| Compound | Space group | System | Theory | Valence band maximum below the vacuum level [eV] |
|---|---|---|---|---|
| (001) monoclinic Cs2TlPbAuS4 surface | P21/c, No. 14 | - | ML-r2SCAN+rVV10 | 4.07 |
| Cd2Be2TeS3 | C2 | (30-1) surface | ML-r2SCAN+rVV10 | 6.12 |
| (03-1) triclinic Cr3Si4O12 surface | P-1, No. 2 | - | ML-r2SCAN+U+rVV10 | 5.62 |
| C9H9N3O4 | P-1 | (010) surface | ML-r2SCAN | 5.68 |
| (0001) hexagonal La3WO6Br3 surface | P63/m, No. 176 | - | ML-r2SCAN | 7.13 |
| monoclinic KAuO2 (potassium aurate) | Cc, No. 9 | (010) surface | ML-r2SCAN | 3.19 |
| (110) orthorhombic AgAu(OH)2 surface | Pnnm, No. 58 | - | ML-r2SCAN | 5.19 |
| (0001) rhombohedral TlPb2LaSe4 surface | R-3m, No. 166 | - | ML-r2SCAN+rVV10 | 4.50 |
| (114) tetragonal Cu2SiO3 surface | I4/mmm, No. 139 | - | ML-r2SCAN+rVV10 | 5.19 |
| Ca3AlP3 | Cmce | (131) surface | ML-r2SCAN | 3.82 |
| SbI | C2/m | (20-1) surface | ML-r2SCAN+rVV10 | 5.41 |
| (100) monoclinic RbCdGaSCl4 surface | C2/c, No. 15 | - | ML-r2SCAN | 6.77 |